# Surrogate-model predictions for known or invented materials

According to ML-DFT-r2SCAN, 4H-SiC (0001) with an YGe overlayer has a γ_int of 1.9 J/m2.
According to ML-r²SCAN+rVV10, bismuth disulfide (BiS2) (space group P3m1) has an estimated Eg of 0.8 eV.